Surrogate-model predictions

With ML-HSE06, we obtain for a single Al atom replacing Zr with the C interstitial as its nearest neighbour in monoclinic ZrO2 (remark: shallow levels aren't counted) a (-1/-3) level measured from the valence band maximum of 4.05 eV. Calculations on the Be_Ga-Cu_Ga pair in β-Ga2O3 with estimated HSE06 (remark: shallow levels aren't counted) yield a transition level above valence band (+2/+1) of 0.3 eV. Calculations on the Ti_Al-Mn_i pair in rhombohedral LaAlO3 [R-3c] with surrogate HSE06 (remark: shallow levels aren't counted) yield a 0/-1 level, VBM-referenced of 4.95 eV. Calculations on the Be_W-O_Se complex in bulk 2H-WSe2 with ML-estimated HSE06 (remark: shallow levels aren't counted) yield a transition level above valence band (0/-1) of 0.34 eV. With estimated HSE06, we obtain for Ta occupying one Hf site immediately neighbouring the Mo_Hf substitutional defect in monoclinic HfO2 (remark: shallow levels aren't counted) a ε(+3/+2) referenced to the valence band edge of 2.4 eV. Calculations on the Sc_Ti-H_i complex in rutile TiO2 with ML-HSE06 (remark: shallow levels aren't counted) yield a 0/-1 level, VBM-referenced of 3.16 eV. With surrogate HSE06, we obtain for beryllium at a hafnium site next to a vacant oxygen site in hafnon, HfSiO4 (remark: shallow levels aren't counted) a -2/-4 level, VBM-referenced of 7.06 eV. With estimated HSE06, we obtain for sodium on the zinc site paired with antimony substituting for zinc in wurtzite ZnO (remark: shallow levels aren't counted) a +2/+1 level, VBM-referenced of 1.94 eV.